Calculated results with some random noise added

compound  symmetry  system  theory  remark  result
rhombohedral perovskite AlLaO3  -  nearest-neighbor V_O–Mg_Al pair  approximate DFT-HSE06  -  binding energy (positive if they attract) (Mg_Al(-1) + v_O(+2) → Mg_Al–v_O(+1)) 0.13 eV
GeO2  #152  Ti_i diffusion, α-quartz, +4 charge state  approximate DFT-r2SCAN  -  migration barrier (along [0 0 1]) 1.11 eV
O2Sn  #136  O-vacancy-assisted migration of O-site S, rutile, +2 charge state  approximate DFT-HSE06  -  migration barrier (along [0 0 1]) 2.63 eV
c-BN  -  nearest-neighbor H_i–V_N pair  approximate DFT-HSE06  v_N–H_i can rearrange into a lower defect; v_N can rearrange into a lower defect  binding energy (positive if they attract) (v_N(+1) + H_i(-1) → v_N–H_i(0)) 4.89 eV
4H-SiC  P63mc  Sc on Si's site next to a vacancy of C  approximate DFT-HSE06  -  transition level below conduction band (+1/0) 1.02 eV
m-HfO2  -  nearest-neighbor F_i–La_Hf pair  approximate DFT-HSE06  the host may rearrange around La_Hf–F_i(+1); a lower state of La_Hf–F_i(+1) may be missing; F_i(+1) can rearrange into a lower defect; F_i can rearrange into a lower defect  binding energy (positive if they attract) (La_Hf(0) + F_i(+1) → La_Hf–F_i(+1)) 2.43 eV
Ga2O3  C2/m  Mg migration by the interstitial mechanism, β-phase, charge +2  approximate DFT-r2SCAN  -  migration barrier (along [0 1 0]) 0.51 eV
diamond cubic Si  Fd-3m  Au on Si's site next to N on Si's site  approximate DFT-HSE06  at or just beyond a band edge in HSE06  transition level above valence band (-1/-2) 1.24 eV
hexagonal La2O3  P-3m1  N on O's site next to interstitial H  approximate DFT-HSE06  the host may rearrange around N_O–H_i(+2)  transition level above valence band (+2/0) 1.14 eV
zinc-blende GaSb  F-43m  Ga on Sb's site next to interstitial H  approximate DFT-HSE06  -  binding energy (positive if they attract) (Fermi level at mid-gap) 1.57 eV
OSn  #129  Cl_i diffusion, tetragonal, -1 charge state  approximate DFT-HSE06  -  migration barrier (within the (0 0 1) plane) 0.05 eV
bromellite (BeO)  -  nearest-neighbor V_O–F_O pair  approximate DFT-HSE06  -  transition level above valence band (+1/0) 7.65 eV
GaInO4Zn  #10  nearest-neighbor Sn_In–Al_Ga pair, ordered arrangement of the alloy atoms  approximate DFT-HSE06  -  binding energy (positive if they attract) (Fermi level at mid-gap) 0.09 eV
wurtzite GaN  #186  nearest-neighbor Ga_i–Zn_Ga pair  approximate DFT-HSE06  Zn_Ga–Ga_i(0) has rearranged away from the named sites  binding energy (positive if they attract) (Zn_Ga(-1) + Ga_i(+1) → Zn_Ga–Ga_i(0)) 1.54 eV
β-Si3N4  P63/m  Ge on Si's site next to Ge on Si's site  approximate DFT-HSE06  -  binding energy (positive if they attract) (Ge_Si(0) + Ge_Si(0) → Ge_Si–Ge_Si(0)) -0.31 eV
ordered Hf0.5Zr0.5O2  #7  nearest-neighbor La_Hf–Al_Zr pair, ordered arrangement of the alloy atoms  approximate DFT-HSE06  the host may rearrange around Al_Zr–La_Hf(0)  transition level below conduction band (0/-2) 3.99 eV
diamond-cubic Ge  -  nearest-neighbor C_Ge–Bi_Ge pair  approximate DFT-HSE06  -  transition level above valence band (+1/0) 0.27 eV
monoclinic O2Zr  #14  nearest-neighbor H_i–V_O pair  approximate DFT-HSE06  -  transition level above valence band (-1/-2) 4.85 eV
cubic InP  #216  nearest-neighbor Si_In–Mg_In pair  approximate DFT-HSE06  -  binding energy (positive if they attract) (Mg_In(-1) + Si_In(+1) → Mg_In–Si_In(0)) 0.28 eV
wurtzite AlN  P63mc  Hf on Al's site next to a vacancy of Al  approximate DFT-HSE06  -  transition level above valence band (-1/-2) 2.41 eV
SeZn  #216  Li_i diffusion, zinc-blende, +1 charge state  approximate DFT-r2SCAN  -  migration barrier (in all three dimensions) 0.02 eV
C  #227  nearest-neighbor V_C–Al_C pair  approximate DFT-HSE06  -  binding energy (positive if they attract) (Al_C(-1) + v_C(-1) → Al_C–v_C(-2)) 5.94 eV
hafnon (HfO4Si)  -  nearest-neighbor Si_Hf–F_O pair  approximate DFT-HSE06  -  binding energy (positive if they attract) (F_O(+1) + Si_Hf(+1) → F_O–Si_Hf(+2)) 0.61 eV
AsB  #216  Ta_i diffusion, zinc-blende, neutral, unpaired electrons: 1  approximate DFT-HSE06  -  migration barrier (in all three dimensions) 3.06 eV
θ-Al2O3  C2/m  N on O's site next to a vacancy of Al  approximate DFT-HSE06  N_O–v_Al can rearrange into a lower defect  binding energy (positive if they attract) (between neutral defects) 3.32 eV
Al  #225  Al-vacancy-assisted migration of Al-site Ta, fcc  approximate DFT-r2SCAN  -  migration barrier (in all three dimensions) 2.26 eV
zircon (O4SiZr)  -  nearest-neighbor V_O–P_Si pair  approximate DFT-HSE06  -  transition level above valence band (0/-1) 5.78 eV
bixbyite In2O3  Ia-3  Mo on In's site next to interstitial O  approximate DFT-HSE06  -  binding energy (positive if they attract) (Mo_In(+1) + O_i(0) + e⁻ → Mo_In–O_i(0)) 2.74 eV
cubic Y2O3  Ia-3  Hf on Y's site next to N on O's site  approximate DFT-HSE06  -  binding energy (positive if they attract) (Fermi level at mid-gap) 0.98 eV
Rh  Fm-3m  B migration by the interstitial mechanism, fcc  approximate DFT-r2SCAN  -  migration barrier (in all three dimensions) 2.45 eV
SiGe  F-43m  O migration by the interstitial mechanism, ordered zinc-blende, charge 0  approximate DFT-HSE06  The final single points moved r2SCAN's barrier by -0.16 eV, so it depends on the k-points, or on which electronic state a run finds  migration barrier (in all three dimensions) 2.8 eV
ordered In0.5Ga0.5As  #115  C_i diffusion, ordered zinc-blende, +2 charge state  approximate DFT-r2SCAN  -  migration barrier (within the (0 0 1) plane) 0.61 eV